Surrogate-model predictions

We ran surrogate r²SCAN+rVV10 on P63/mmc Hf(0001) on P63/mmc Tb(0001) and found that its work of separation is 2.85 J/m².
We ran surrogate r²SCAN+rVV10 on trigonal TiS₂(0001) deposited on rocksaline MgMoN₂(0001) and found that its work of separation is 2.03 J/m².